crystal & space group & functional & low-frequency dielectric constant \\
\hline
GaAlSb2 & #33 & ML-r²SCAN+rVV10 & 13.5 \\
NaTaN2 & P42/mnm & ML-r²SCAN and r²SCAN+rVV10 & 13.4 \\
TiCd2H6CN2O6 & P21/c & ML-r²SCAN and r²SCAN+rVV10 & 8.6 \\
BaZnSiO4 & #8 & ML-r2SCAN & 9.2 \\
Sr2Mn2O4S & #62 & ML-r²SCAN and HSE06 & 11.6 \\
Zn2InAsN4 & #31 & ML-r2SCAN & 11.1 \\
CsSb(AsO4)2 & #147 & ML-r2SCAN & 7.1 \\
AgGaTeS & #9 & ML-r2SCAN & 11.0 \\
CrCl2 & #58 & ML-r²SCAN+U and HSE06 & 6.00 \\
SrY4Mg4V2O16 & #2 & ML-r2SCAN & 24.2 \\
Cu2ScSiSeS3 & #8 & ML-r²SCANh & 10.5 \\
Sn3IrF3 & Im-3 & ML-r²SCAN and r²SCAN+rVV10 & 20.7 \\